# Surrogate-model predictions for known or invented materials

Compound & Symmetry & Functional & Hole mass [m_e] \\
\hline
KAg2SbBr6 & R3 & ML-r2SCAN+rVV10 & 1.4 \\
Fr6SnCl8 & R-3 & ML-r2SCAN+rVV10 & 19 \\